# Surrogate-model predictions for possibly hypothetical materials

Hf4ZnS3 (space group P6_3/mmc)
functional: ML-DFT-r2SCAN
plasma energy ħω_p: 2.8 eV

Mg42Sc4In3Ge2Pd8 (space group P-3m1)
functional: ML-DFT-r2SCAN
plasma energy ħω_p: 3.2 eV

Ni2Cu2Zr2ThY (space group F-43m)
functional: ML-DFT-r2SCAN
plasma energy ħω_p: 3.5 eV

LaYZnGa (space group F-43m)
functional: ML-DFT-r2SCAN
plasma energy ħω_p: 3.4 eV

Ga3Ag4Ca2 (space group Cmce)
functional: ML-DFT-r2SCAN
plasma energy ħω_p: 4.3 eV

PdCu2Au (space group Pmmn)
functional: ML-DFT-r2SCAN
plasma energy ħω_p: 6.5 eV

Ni14CuIn5Sc6Pr2 (space group Ibam)
functional: ML-DFT-r2SCAN
plasma energy ħω_p: 2.6 eV

Pt8Y2As (space group Amm2)
functional: ML-DFT-r2SCAN
plasma energy ħω_p: 3.6 eV

Au2ZnBa8 (space group C2/m)
functional: ML-DFT-r2SCAN
plasma energy ħω_p: 1.6 eV

CrRhNi2 (space group P4/mmm)
functional: ML-DFT-r2SCAN
plasma energy ħω_p: 5.5 eV

Mn21Cr2C6 (space group Fm-3m)
functional: ML-DFT-r2SCAN
plasma energy ħω_p: 1.3 eV

Ni3VLa2Si4 (space group P-4m2)
functional: ML-DFT-r2SCAN
plasma energy ħω_p: 2.4 eV

ZnPdMg2Sr (space group I4mm)
functional: ML-DFT-r2SCAN
plasma energy ħω_p: 5.6 eV

AlTaHfC (space group P-6m2)
functional: ML-r2SCAN, from the Fermi surface
direction-averaged plasma frequency: 3.8 eV

Au7GaSi2 (space group Cmmm)
functional: ML-DFT-r2SCAN
plasma energy ħω_p: 5.2 eV

PdNiCo2Sb (space group P4/mmm)
functional: ML-DFT-r2SCAN
plasma energy ħω_p: 3.7 eV

BiSbAs (space group P3m1)
functional: ML-r2SCAN+rVV10
plasma energy ħω_p: 2.8 eV

AuCoSc2 (space group Amm2)
functional: ML-DFT-r2SCAN
plasma energy ħω_p: 2.7 eV

AuNiSb6 (space group C2/m)
functional: ML-r2SCAN+rVV10
plasma energy ħω_p: 3.9 eV

MgAuTc (space group I4mm)
functional: ML-DFT-r2SCAN
plasma energy ħω_p: 4.5 eV

IrNi5Te4 (space group Pm)
functional: ML-DFT-r2SCAN
plasma energy ħω_p: 3.1 eV

AlIn2Mg (space group Pmmm)
functional: ML-DFT-r2SCAN
plasma energy ħω_p: 9.2 eV

AlZnNa (space group Pnma)
functional: ML-DFT-r2SCAN
plasma energy ħω_p: 4.2 eV

Au5Rh3Ag2Ba20 (space group C2/c)
functional: ML-r2SCAN+rVV10
plasma energy ħω_p: 1.4 eV